# Approximate values from a learned model (not calculations)

ML-DFT (r2SCAN) run on Bi₅Ni₆Mg₃ (space group I4̄3d) finished: single-crystal elastic constant C12 = 61 GPa
ML-DFT (r2SCAN) run on Sn₄Cu₈Eu₃ (space group P6₃mc) finished: single-crystal elastic constant C12 = 52 GPa
ML-r2SCAN+U run on Ag2NiGeF8 (space group P2/m) finished: single-crystal elastic constant C12 = 27 GPa
ML-DFT (r2SCAN) run on Sr2RhHgGe4 (space group Amm2) finished: single-crystal elastic constant C12 = 45 GPa
ML-DFT (r2SCAN) run on Au₂PtY₈ (space group C2/m) finished: single-crystal elastic constant C12 = 44 GPa
ML-DFT (r2SCAN) run on GaPtSc₃ (space group Cmcm) finished: single-crystal elastic constant C12 = 77 GPa
ML-DFT (r2SCAN) run on Sr6Li4P3N3O12 (space group P21/c) finished: single-crystal elastic constant C12 = 49 GPa
ML-DFT (r2SCAN) run on GaZr₂Ge (space group Fm3̄m) finished: single-crystal elastic constant C12 = 104 GPa
ML-DFT (r2SCAN) run on BiTl₉Te₆ (space group Aea2) finished: single-crystal elastic constant C12 = 17 GPa
ML-DFT (r2SCAN) run on Ti₂Pb₂BaO₇ (space group Imm2) finished: single-crystal elastic constant C12 = 80 GPa
ML-DFT (r2SCAN) run on LaMgAl6Rh4 (space group Cmmm) finished: single-crystal elastic constant C12 = 79 GPa
ML-r2SCAN+rVV10 and r2SCAN run on AgFeTeS (space group Cc) finished: single-crystal elastic constant C12 = 38 GPa